Estimated by a model fitted to DFT

{"formula": "monoclinic NbSe₃(001)/rhombohedral NaTlO₂(10-14) interface", "xc": "ML-predicted r2SCAN+rVV10", "remark": "this method failed a lab check: work of separation", "work of separation [J/m²]": 0.32}
{"formula": "cubic Ir(100)/orthorhombic BaPd(010) interface", "xc": "ML-predicted r2SCAN+rVV10", "work of separation [J/m²]": 2.56}